Properties predicted by machine learning for possibly hypothetical materials (not calculations):

We ran ML-r²SCAN on the Ti₃Tl/hafnium oxide interface (remark: a learned potential made the glass; this method failed a lab check) and found that its Φm,eff is 3.6 eV.